Rough figures, taken from calculations and perturbed at random

polar orthorhombic HfO2 (Pca21), O_i–Si_Hf complex / approximate HSE06 / binding energy E_b for neutral pair from neutral constituents (positive if bound): 0.35 eV
beta-Si3N4 (P63/m), B on Si's site next to Si on N's site / approximate HSE06 (remark: B_Si–Si_N can rearrange into a lower defect) / binding energy E_b for (B_Si-Si_N)[+] from B_Si[0] + Si_N[+] (positive if bound): 2.66 eV
quartz (SiO2) (P3221), P_Si–Mg_Si complex / approximate HSE06 (remark: the host may rearrange around Mg_Si(0)) / binding energy E_b for neutral pair from neutral constituents (positive if bound): 6.2 eV
alpha-Al2O3 (R-3c), Zn on Al's site next to a vacancy of Al / approximate HSE06 (remark: Zn_Al–v_Al(0) can rearrange into a lower defect; Zn_Al–v_Al can rearrange into a lower defect; the host may rearrange around v_Al(+1); v_Al can rearrange into a lower defect) / binding energy E_b for (Zn_Al-V_Al)[0] from Zn_Al[−] + V_Al[+] (positive if bound): 1 eV